Learned estimates of DFT results (not first-principles results):

compound; symmetry; theory; λ_dip (reflectance) [nm]
monoclinic Bi1 Ge2 Hg4 S4 Te3 Y6; #12; ML-r2SCAN meta-GGA; 544
cubic Ge3 Ir5 Th2; #221; ML-r2SCAN meta-GGA; 551
orthorhombic Co1 Ni3; #60; ML-r2SCAN meta-GGA; 555
monoclinic Pt1 Sb2 Se1; #12; ML-r2SCAN meta-GGA; 600
ScHfB24; I4/m; ML-r2SCAN meta-GGA; 641
CoIr4As6; I-42m; ML-r2SCAN meta-GGA; 577
Ba7Sn3N2; Cmmm; ML-r2SCAN meta-GGA; 494
HfRuIrZn; I4/mmm; ML-r2SCAN meta-GGA; 502